Estimates, from a fitted model

Columns: ML-estimated highest phonon frequency [cm-1]; ML-estimated atomic volume [Å³]
C3Co4, 795 8.7
Pd0.25Ir1.75Mo3C, 530 13.3
ZrGeO3, 710 14.5
Cd4As2O9, 875 13.8
Al4Si2C, 626 15.9
FeGeV3O11, 991 13.5
B0.3933La0.0437Li0.437Ba0.125SnO3, 1168 11.7
ReCs3S3, 424 35